Estimates from a network trained on simulations for possibly hypothetical materials (not calculations):

When Fm-3m PtIn2(111) on Pm-3m Ni3Si(100), fit 4 is calculated with ML-r2SCAN+rVV10 (remark: this method failed a lab check), the work of separation is 2.92 J/m².
When Al(100) (Fm-3m) on an Ag2O3(010) (Fdd2) substrate, coincidence cell 2 is calculated with ML-r2SCAN+rVV10 (remark: this method failed a lab check), the work of separation is 6.96 J/m².
We ran ML-r2SCAN+rVV10 on P-6m2 MoP(0001) on R-3m RbSmSe2(0001) (remark: this method failed a lab check) and found that its work of separation is 0.37 J/m².
When KF(100) (Fm-3m) on a SrMnO3(111) (Pm-3m) substrate is calculated with ML-r2SCAN+rVV10 (remark: this method failed a lab check), the work of separation is 0.89 J/m².